palladium zinc antimonide Pd5ZnSb (P4/mmm, #123) by ML-r²SCAN => plasma frequency ω_p 5.2 eV
LaHfP2 (R-3m) by ML-r²SCAN => plasma frequency ω_p 4.8 eV
Yb-Pt compound YbPt2 (Fd-3m, #227) by ML-r²SCAN => plasma frequency ω_p 3.4 eV
Hf2Ta4Fe3GeN12 (P6/mmm) by ML-r²SCAN => plasma frequency ω_p 1.8 eV